Throughout this document, values are a machine-learned model's estimates of what the named functional would produce, not calculations or measurements. Some random noise has been added.

This section concerns an interface holding O at a dose of 8.9e14 cm^-2 between Pt (111) and Ta3N5 (110) (remark: not checked against measurements), whose separation energy per unit area (after relaxation, impurity kept on the side that minimizes the energy) in ML-r2SCAN meta-GGA is about 0.7 J m⁻².
Note on the W (110)/B-terminated W2B (001) interface after the addition of a sheet density of 6.5e14 F atoms per cm² (remark: this method has passed no lab check, and failed one on pairs that react): relaxed separation work (lower of the values for leaving the impurity on the film or on the substrate) with ML-r²SCAN+rVV10 is about 0.9 J m⁻².
ML-r2SCAN meta-GGA puts the relaxed film-substrate work of separation for corundum-type Al2O3 (0001) covered first with an amount of P equivalent to 0.58 ML and then with Al (001) (remark: not checked against measurements) at 1.0 J m⁻².
Our ML-r2SCAN meta-GGA estimate of the interfacial work of separation for Sr (111) deposited over a sheet density of 1.4e15 C atoms per cm² on Ta2C (01-11) (remark: not checked against measurements) is about 1.9 J m⁻².
Result for a layer of Ce (111) on a substrate of C54-type TiSi2 (111) with 13.4 atoms of S per square nanometre sandwiched between them (remark: this method has passed no lab check, and failed one on pairs that react), ML-r²SCAN+rVV10 level, relaxed work of separation (impurity left on the energetically preferred surface): about 0.82 J m⁻².
Density functional theory with ML-r2SCAN meta-GGA puts the relaxed adhesion energy (work per area to split the interface, minimized over which surface keeps the impurity) for Pd (111)/MgAl2O4 (001) with 0.14 ML of O between film and substrate (remark: not checked against measurements) at 0.6 J m⁻².
ML-r2SCAN meta-GGA predicts the separation energy per unit area (after relaxation, impurity kept on the side that minimizes the energy) for B-terminated ReB2 (0001) covered first with 0.86 ML of S and then with Au (111) (remark: not checked against measurements) to be 0.0 J m⁻².
[ML-r²SCAN+rVV10] The interfacial work of separation for Sr (111) on W2B (101) with O at 11.5 atoms per nm² where the two meet (remark: this method has passed no lab check, and failed one on pairs that react) is 2.6 J m⁻².
If ML-r2SCAN meta-GGA is used for a layer of Ni (001) on a substrate of baddeleyite-type HfO2 (001) with Al at an areal density of 11.4 nm^-2 sandwiched between them (remark: not checked against measurements), the resulting relaxed separation work is about 1.8 J m⁻².
